{"compound": "a-Hf0.65Sr0.35O1.65", "method": "ML-r2SCAN+rVV10", "remark": "a learned potential made the glass", "density [g/cm³]": 7.55}
{"compound": "amorphous C70Al20P10 oxide", "method": "ML-r2SCAN+rVV10", "remark": "a learned potential made the glass", "density [g/cm³]": 2.61}
{"compound": "amorphous Sc41Pd33Al26 oxide", "method": "ML-r2SCAN+rVV10", "remark": "a learned potential made the glass", "density [g/cm³]": 4.52}
{"compound": "a-Ta0.71Hf0.2In0.09O2.31", "method": "ML-r2SCAN+rVV10", "remark": "a learned potential made the glass", "density [g/cm³]": 7.91}
{"compound": "W0.36Y0.35Mg0.29 metallic glass", "method": "ML-DFT (r2SCAN)", "remark": "a learned potential made the glass", "density [g/cm³]": 7.33}
{"compound": "amorphous Li80Zr20 oxide", "method": "ML-r2SCAN+rVV10", "remark": "a learned potential made the glass", "density [g/cm³]": 3.31}
{"compound": "Ni0.74Ir0.14Ta0.12 metallic glass", "method": "ML-DFT (r2SCAN)", "remark": "a learned potential made the glass", "density [g/cm³]": 12.84}
{"compound": "Ni0.74Si0.12Nb0.07Zr0.07 metallic glass", "method": "ML-DFT (r2SCAN)", "remark": "a learned potential made the glass", "density [g/cm³]": 8.32}
{"compound": "a-Se0.7Sb0.18La0.12", "method": "ML-r2SCAN+rVV10", "remark": "a learned potential made the glass", "density [g/cm³]": 5.16}
{"compound": "amorphous Mn42Nb31B27", "method": "ML-DFT (r2SCAN)", "remark": "a learned potential made the glass", "density [g/cm³]": 6.94}
{"compound": "a-Se0.51Sb0.45Ge0.04", "method": "ML-r2SCAN+rVV10", "remark": "a learned potential made the glass", "density [g/cm³]": 5.31}
{"compound": "amorphous Zn59Ge36In5 oxide", "method": "ML-r2SCAN+rVV10", "remark": "a learned potential made the glass", "density [g/cm³]": 5.15}
{"compound": "amorphous Co56Zr35Ge9", "method": "ML-DFT (r2SCAN)", "remark": "a learned potential made the glass", "density [g/cm³]": 7.81}
{"compound": "K0.85As0.15 metallic glass", "method": "ML-r2SCAN+rVV10", "remark": "a learned potential made the glass", "density [g/cm³]": 3.14}
{"compound": "a-B0.66Ir0.2Si0.14", "method": "ML-DFT (r2SCAN)", "remark": "a learned potential made the glass", "density [g/cm³]": 8.64}
{"compound": "a-Se0.49S0.31P0.2", "method": "ML-r2SCAN+rVV10", "remark": "a learned potential made the glass", "density [g/cm³]": 3.20}